Learned estimates of DFT results for materials that may not exist (not calculations)

With ML-r2SCAN with HSE06 band edges, we obtain for a Sr dopant on a Mg site (Sr_Mg) in magnesium tin nitride in I-42d, no. 122 (remark: further charges may be stable) a (0/+1) charge transition level above the VBM of 0.45 eV.
With ML-hybrid DFT (HSE06), we obtain for glassy As27Si11Te49Se13 (remark: a learned potential made the glass) a predicted electronic band gap ignoring tail states of 1.61 eV.